Values estimated by a neural network for possibly hypothetical materials.

Task: estimate the ML-r²SCAN+rVV10 result for glassy Si17.8Ta10Al4.5O67.6 (remark: a learned potential made the glass).
Answer: energy of formation -2.98 eV/atom